Estimated by a model fitted to DFT

We ran ML-predicted HSE06 on a sodium–nitrogen defect pair (Na_i–N_i) in sapphire (Al2O3) and found that its E_bind (EF at midgap, positive = bound) is 0.95 eV. When a titanium–cobalt defect pair (Ti_Si–Co_Si) in 4H-SiC in #186 is calculated with estimated HSE06, the E_bind (EF at the CBM, positive = bound) is 0.06 eV.